Values estimated by a neural network (not simulated directly).

We ran ML-r²SCAN on the (210) surface plane of orthorhombic SmCuGe in #62 and found that its surface energy σ is 1.2 J/m^2.